Machine-learning estimates, not calculations

* orthorhombic Si2N2O(110) covered by rhombohedral MgB9N(0001): ML-r2SCAN+rVV10 work of separation 2.46 J/m²
* γ-KNO3(11-20) covered by B32 LiGa(100): ML-r2SCAN+rVV10 (remark: this method failed a lab check: work of separation) work of separation 1 J/m²
* tetragonal Ni2B(110) covered by MgCu2-type YPt2(111): ML-r2SCAN+rVV10 work of separation 3.74 J/m²
* orthorhombic KAuO2(011) covered by tetragonal Sn(110): ML-r2SCAN+rVV10 (remark: this method failed a lab check: work of separation) work of separation 0.62 J/m²
* tetragonal NbAs(101) covered by hexagonal YB2(10-11): ML-r2SCAN+rVV10 work of separation 2.23 J/m²
* rhombohedral ZnSnF6(01-12) covered by TiSi2(010) (Fddd): ML-r2SCAN+rVV10 (remark: this method failed a lab check: work of separation) work of separation 0.75 J/m²
* P-3m1 TiTe2(0001) on Fm-3m MgSe(100): ML-r2SCAN+rVV10 (remark: this method failed a lab check: work of separation) work of separation 0.27 J/m²
* Zn(0001)/ZnTiO3(10−14) stack: ML-r2SCAN+rVV10 (remark: this method failed a lab check: a work of adhesion's change between two substrates) work of separation 0.63 J/m²